Surrogate-model predictions

surrogate hybrid DFT (HSE06) run on HfO2 [Pca2_1, no. 29], Si_O–F_i center finished: binding energy (positive if they attract) (Si_O(0) + F_i(-1) → Si_O–F_i(-1)) = 1.24 eV